F on O's site in Sr4CaO5 (I4/m) (in the growth that favours it most) was studied in ML-r²SCAN with HSE06 band edges (remark: further charges may be stable), where its defect formation energy with E$_F$ halfway between the VBM and CBM equals -1.18 eV.